formula & space group & case & theory & remark & ionisation energy [eV] \\
\hline
Ca$_3$Al$_2$N$_4$(101) slab & Pnna & from the bulk band edges & ML-HSE06 & - & 3.32 \\
holmium tantalate(110) slab & C2/c & from the bulk band edges & ML-HSE06 & 4f levels left out & 6.44 \\
Nd2ZnO4 & C2/m & (010) surface, from the bulk band edges & ML-HSE06 & 4f levels left out & 5.56 \\
NaLi2TaO4 & P-1 & (010) surface, from the bulk band edges & ML-HSE06 & - & 6.47 \\
MgCdTeSe(100) slab & Fd$\bar{3}$m & from the bulk band edges & ML-r2SCAN & - & 5.34 \\
Zr$_4$Si$_3$GeO$_{16}$(114) slab & I4$_1$/a & from the bulk band edges & ML-r2SCAN & - & 7.94 \\
Sr$_3$AsP$_2$(100) slab & P2$_1$ & from the bulk band edges & ML-HSE06 & - & 3.15 \\
Cs$_2$K$_3$Sn$_3$Ge$_2$Bi$_5$(01$\bar{1}$8) slab & R3m & from the bulk band edges & ML-HSE06 & - & 3.45 \\
ScWN$_3$(11$\bar{2}$0) slab & R3c & from the bulk band edges & ML-r2SCAN & - & 6.46 \\
tellurium disulfide(100) slab & C2 & from the bulk band edges & ML-r2SCAN+rVV10 & - & 5.38 \\
ZnTeO$_4$(001) slab & Cmmm & from the bulk band edges & ML-HSE06 & - & 7.98 \\
ZnCa2V2O8 & R-3 & (10-11) surface, from the bulk band edges & ML-r2SCAN & - & 6.61 \\
CsCaAlF$_6$(10$\bar{1}$0) slab & P321 & from the bulk band edges & ML-HSE06 & - & 9.94 \\
ZnMoF$_6$(01$\bar{1}$2) slab & R$\bar{3}$ & from the bulk band edges & ML-r2SCAN+U & - & 7.90 \\
NaGaS$_2$(01$\bar{1}$2) slab & R$\bar{3}$m & from the bulk band edges & ML-HSE06 & - & 6.77 \\
strontium fluoride(110) slab & Fm$\bar{3}$m & from the bulk band edges & ML-HSE06 & - & 8.52 \\